Machine-learning estimates, not calculations

estimated DFT-HSE06 run on 4H-silicon carbide (#186), pair made of the Li interstitial and a Si vacancy (remark: shallow levels aren't counted) finished: transition level above valence band (-1/-2) = 2.04 eV
surrogate DFT-HSE06 run on m-hafnium dioxide, pair made of Ti on the Hf site and Re on the Hf site finished: binding energy (positive if they attract) (Re_Hf(+2) + Ti_Hf(0) → Re_Hf–Ti_Hf(+2)) = 0.14 eV